Learned estimates of DFT results for real and hypothetical materials (not first-principles results)

ML-DFT (r2SCAN) run on Ga8IrMn2Pt7 (I4/mmm, No. 139) (remark: probably metallic, and in good metals electrons carry most of the heat) finished: theoretical minimum κ_L = 0.68 W m⁻¹ K⁻¹
ML-DFT (r2SCAN) run on AsPPdW (P4/nmm, No. 129) finished: calculated density = 10 g/cm3
ML-DFT (r2SCAN) run on Sr2MgP2 (P63/mmc) finished: hole effective mass along the c axis = 0.4 m_e
ML-DFT (r2SCAN) run on Co2HfMg (P4/mmm, No. 123) finished: calculated density = 8.9 g/cm3
ML-DFT (r2SCAN) run on NbPd2Pt3 (Immm, No. 71) finished: C66 = 122 GPa
ML-DFT (r2SCAN) run on InSbSe3 (Cmc21, No. 36) finished: predicted smallest direct gap = 1.0 eV
ML-r2SCAN+rVV10 shifted to the HSE06 gap run on Cl6CsCuY (P1, No. 1) finished: refractive index extrapolated to infinite wavelength = 1.7
ML-DFT (r2SCAN) run on Ag8AlHg2La7S18 (P63/mmc, No. 194) finished: mean energy of the longitudinal polar phonons = 27 meV
ML-r2SCAN+rVV10 shifted to the HSE06 gap run on BiMgS4Si (P4/nnc, No. 126) finished: index of refraction at 589 nm = 2.7
ML-r2SCAN+rVV10 run on BCTh (P4122, No. 91) finished: electronic density of states at the Fermi level N(E_F) = 0.31 per eV per atom
ML-DFT (r2SCAN) run on Zr4CN (Imma) finished: calculated density = 6.2 g/cm3
ML-DFT (r2SCAN) run on GaHf4Si (P4/mcc, No. 124) finished: imaginary part of the dielectric constant due to interband transitions at 1.5 eV = 18